| Crystal | Symmetry | Method | Incompressibility K [GPa] |
|---|---|---|---|
| SrLa3O4Se3 | Amm2 | ML-r2SCAN+U | 65 |
| Pt₉Pd₄Fe₂Zn₉ | P4/mmm | ML-r2SCAN meta-GGA | 189 |
| Pd₂AgY₂ | P4/mbm | ML-r2SCAN meta-GGA | 90 |
| CaN₂H₄ | P2₁/c | ML-r2SCAN meta-GGA | 27 |
| Ru₁₈Cu₇Zn₁₁Ta₄ | P3̄m1 | ML-r2SCAN meta-GGA | 215 |
| Gd₆Ge₂Al | Immm | ML-r2SCAN meta-GGA | 58 |
| IrCoVO₆ | P3̄1c | ML-r2SCAN meta-GGA | 160 |
| BiNbHf₂N | Cmcm | ML-r2SCAN meta-GGA | 135 |
| GeBrF | Pnma | ML-r2SCAN+rVV10 | 15 |
| Sn₂Ti₃O₈ | R3̄m | ML-r2SCAN meta-GGA | 40 |
| Nb₉PO₂₅ | I4̄ | ML-r2SCAN meta-GGA | 181 |
| InNiTi₄ | P4/mmm | ML-r2SCAN meta-GGA | 125 |
| PdCoZr₆ | I4/mmm | ML-r2SCAN meta-GGA | 111 |
| CoMnBi₂O₈ | Cmmm | ML-r2SCAN meta-GGA | 170 |
| Cd₄Te₃S | I4̄2m | ML-r2SCAN meta-GGA | 45 |
| YAu5 | P-62m | ML-r2SCAN meta-GGA | 129 |
| V₆Sr₃O₆N₈ | C2 | ML-r2SCAN meta-GGA | 81 |
| Rb₃P₇ | P4₁ | ML-r2SCAN+rVV10 | 14 |
| Zn₆Mg₇Ca₁₀ | Immm | ML-r2SCAN meta-GGA | 30 |
| Sn₂Pd₄CoSr | P6̄m2 | ML-r2SCAN meta-GGA | 72 |
| Zr5Al13Ge2 | Immm | ML-r2SCAN meta-GGA | 110 |
| V₄MgY₂KO₁₃ | P2₁/m | ML-r2SCAN meta-GGA | 74 |
| Bi₁₂CaNi₄ | Im3̄ | ML-r2SCAN meta-GGA | 66 |
| CrNbMo4 | P-3m1 | ML-r2SCAN meta-GGA | 228 |
| MnTiB₃ | Cmcm | ML-r2SCAN meta-GGA | 241 |
| Zn₅Y₂Ge | Cmcm | ML-r2SCAN meta-GGA | 87 |
| Sc4SrTe2S | P2/m | ML-r2SCAN meta-GGA | 60 |
| Si₃O₄N | Cmcm | ML-r2SCAN+U | 93 |
| WRh5Ga2 | I4/mmm | ML-r2SCAN meta-GGA | 252 |
| PbCaN2O8 | C2/c | ML-r2SCAN+U | 54 |
| BaBiS2Br | P4/nmm | ML-r2SCAN+rVV10 | 38 |
| C₉Mg₁₀Te₃ | P2₁ | ML-r2SCAN+rVV10 | 59 |